Task: estimate the ML-HSE06 + SOC result for the junction between In0.375Ga0.625As0.8125Sb0.1875 and Ga0.875Al0.125As, strained to GaAs (001) (remark: this method failed a lab check).
Answer: valence band offset of In0.375Ga0.625As0.8125Sb0.1875 with respect to Al0.125Ga0.875As 0.53 eV

Q: What does ML-HSE06 + SOC give for InAs0.75P0.25/InP on GaSb(001) (remark: this method failed a lab check)?
A: The valence band offset of InAs0.75P0.25 with respect to InP is 0.18 eV.

Q: What does ML-HSE06 + SOC give for the junction between In0.625Al0.375As0.375P0.625 and Al0.3125Ga0.6875As0.6875Sb0.3125, strained to Ge (110) (remark: this method failed a lab check)?
A: The valence band offset of In0.625Al0.375As0.375P0.625 with respect to Al0.3125Ga0.6875As0.6875Sb0.3125 is -0.65 eV.

Task: estimate the ML-HSE06 + SOC result for Al0.5Ga0.5Sb/GaAs0.1875Sb0.8125 on In0.375Al0.625As(001) (remark: this method failed a lab check).
Answer: valence band offset of Al0.5Ga0.5Sb with respect to GaAs0.1875Sb0.8125 -0.06 eV

Q: What does ML-HSE06 + SOC give for the junction between InP0.875As0.125 and In0.1875Ga0.8125As0.5625P0.4375, strained to AlAs (001) (remark: this method failed a lab check)?
A: The valence band offset of InAs0.125P0.875 with respect to In0.1875Ga0.8125As0.5625P0.4375 is -0.04 eV.

Task: estimate the ML-HSE06 + SOC result for the junction between Ga0.1875Al0.8125P and In0.25Ga0.75As0.25P0.75, strained to GaP (001) (remark: this method failed a lab check).
Answer: valence band offset of Al0.8125Ga0.1875P with respect to In0.25Ga0.75As0.25P0.75 -0.81 eV

Task: estimate the ML-HSE06 + SOC result for the junction between Ga0.875In0.125As and GaSb0.5625As0.4375, strained to GaP (001) (remark: this method failed a lab check).
Answer: valence band offset of In0.125Ga0.875As with respect to GaAs0.4375Sb0.5625 -0.71 eV

Task: estimate the ML-HSE06 + SOC result for the junction between Ge0.03125Si0.96875 and Al0.0625Ga0.9375As0.6875P0.3125, strained to Si (001) (remark: this method failed a lab check).
Answer: valence band offset of Si0.96875Ge0.03125 with respect to Al0.0625Ga0.9375As0.6875P0.3125 -0.29 eV

Q: What does ML-HSE06 + SOC give for InAs0.4375P0.5625/In0.5Ga0.5As0.875P0.125 on GaSb(001) (remark: this method failed a lab check)?
A: The valence band offset of InAs0.4375P0.5625 with respect to In0.5Ga0.5As0.875P0.125 is -0.27 eV.

Task: estimate the ML-HSE06 + SOC result for the junction between InSb0.0625As0.9375 and Al0.375In0.625Sb, strained to InAs (001) (remark: this method failed a lab check).
Answer: valence band offset of InAs0.9375Sb0.0625 with respect to In0.625Al0.375Sb -0.60 eV

Q: What does ML-HSE06 + SOC give for InAs/In0.5625Al0.4375As0.625P0.375 on InP(001) (remark: this method failed a lab check)?
A: The valence band offset of InAs with respect to In0.5625Al0.4375As0.625P0.375 is 0.49 eV.

Q: What does ML-HSE06 + SOC give for the junction between Ga0.4375In0.5625Sb and In0.6875Ga0.3125As0.4375Sb0.5625, strained to In0.5Ga0.5Sb (110) (remark: this method failed a lab check)?
A: The valence band offset of In0.5625Ga0.4375Sb with respect to In0.6875Ga0.3125As0.4375Sb0.5625 is 0.18 eV.

Task: estimate the ML-HSE06 + SOC result for the junction between AlSb and In0.4375Al0.5Ga0.0625As0.75Sb0.25, strained to InP (001) (remark: this method failed a lab check).
Answer: valence band offset of AlSb with respect to In0.4375Al0.5Ga0.0625As0.75Sb0.25 0.39 eV

Task: estimate the ML-HSE06 + SOC result for the junction between MgS0.5625Se0.3125Te0.125 and Al0.4375In0.5625P, strained to GaP0.375Sb0.625 (001) (remark: this method failed a lab check).
Answer: valence band offset of MgS0.5625Se0.3125Te0.125 with respect to In0.5625Al0.4375P -0.93 eV

Q: What does ML-HSE06 + SOC give for the junction between Zn0.5625Mg0.4375S0.375Te0.625 and CdSe, strained to GaSb (001) (remark: this method failed a lab check)?
A: The valence band offset of Zn0.5625Mg0.4375S0.375Te0.625 with respect to CdSe is 0.39 eV.

Task: estimate the ML-HSE06 + SOC result for the junction between In0.5Al0.1875Ga0.3125As and Zn0.25Mg0.75Se0.75Te0.25, strained to Zn0.5Cd0.5Se (001) (remark: this method failed a lab check).
Answer: valence band offset of In0.5Al0.1875Ga0.3125As with respect to Zn0.25Mg0.75Se0.75Te0.25 0.92 eV

Q: What does ML-HSE06 + SOC give for the junction between Ga0.5625In0.4375As and AlP0.75As0.25, strained to GaAs (001) (remark: this method failed a lab check)?
A: The valence band offset of In0.4375Ga0.5625As with respect to AlAs0.25P0.75 is 0.96 eV.

Task: estimate the ML-HSE06 + SOC result for the junction between Si0.75Ge0.15625Sn0.09375 and Si0.34375Ge0.5625Sn0.09375, strained to Zn0.375Mg0.625S (001) (remark: this method failed a lab check).
Answer: valence band offset of Si0.75Ge0.15625Sn0.09375 with respect to Si0.34375Ge0.5625Sn0.09375 -0.33 eV

Task: estimate the ML-HSE06 + SOC result for In0.375Al0.625As0.6875Sb0.3125/In0.0625Ga0.9375As0.5625Sb0.4375 on InP(001) (remark: this method failed a lab check).
Answer: valence band offset of In0.375Al0.625As0.6875Sb0.3125 with respect to In0.0625Ga0.9375As0.5625Sb0.4375 -0.28 eV

Q: What does ML-HSE06 + SOC give for the junction between Al0.1875In0.8125Sb and AlSb0.8125As0.1875, strained to InSb (110) (remark: this method failed a lab check)?
A: The valence band offset of In0.8125Al0.1875Sb with respect to AlAs0.1875Sb0.8125 is 0.14 eV.

Task: estimate the ML-HSE06 + SOC result for the junction between Ge0.78125Si0.21875 and InP, strained to GaAs (001) (remark: this method failed a lab check).
Answer: valence band offset of Si0.21875Ge0.78125 with respect to InP 0.65 eV

Task: estimate the ML-HSE06 + SOC result for the junction between Ge0.5Si0.5 and Ge0.625Si0.375, strained to Si (001) (remark: this method failed a lab check).
Answer: valence band offset of Si0.5Ge0.5 with respect to Si0.375Ge0.625 -0.14 eV

Q: What does ML-HSE06 + SOC give for the junction between Zn0.9375Cd0.0625S0.375Te0.625 and Hg0.25Zn0.1875Mg0.5625S, strained to In0.625Al0.375As (001) (remark: this method failed a lab check)?
A: The valence band offset of Zn0.9375Cd0.0625S0.375Te0.625 with respect to Hg0.25Zn0.1875Mg0.5625S is 1.19 eV.

Q: What does ML-HSE06 + SOC give for the junction between In0.1875Al0.8125As0.625Sb0.375 and In0.875Ga0.125As0.9375P0.0625, strained to InP (001) (remark: this method failed a lab check)?
A: The valence band offset of In0.1875Al0.8125As0.625Sb0.375 with respect to In0.875Ga0.125As0.9375P0.0625 is -0.05 eV.